Estimates, from a fitted model

# ML-estimated direct gap [eV]; ML-estimated Debye temperature Θ_D [kelvin]; ML-estimated volume per atom [Å^3]; ML-estimated enthalpy of formation from the elements [eV/atom]; ML-estimated ε_0
Sn0.97Ba0.03S is 1.34 220 24.9 -0.57 31
Ge0.5Sr0.5Ti0.99Mn0.01O3 is 2.89 466 12.15 -3.0 180
Cs2AgBiI3.09Br2.91 is 2.20 124 39.8 -1.1 13
Ca0.07Zn0.93O is 3.20 407 12.33 -1.9 9
BaKAsO4 (Pnma) is 6.28 313 16.55 -2.4 11
RbSrGdS3 is 3.63 254 27.6 -2.2 11
Sn0.8In0.2S is 1.46 216 24.3 -0.52 34
Sr3MgTa2O9 is 4.80 453 12.82 -3.3 27
Cs3La2I6Cl3 is 4.18 122 42.9 -2.0 7.7
IrB3P3 (Cm) is 1.90 626 11.89 -0.52 14
Eu2Ti1.4Si0.6O7 is 2.55 494 11.92 -3.5 25
N4SiC4 is 6.45 430 16.40 0.19 3.3
MgP2 is 2.35 412 22.4 -0.53 9
Te0.8Se0.2O2 is 3.82 243 14.69 -1.1 20
Cs6MgS4 is 3.22 137 37.2 -1.4 9
Na2H18PtC20 is 2.76 283 10.63 0.04 4.0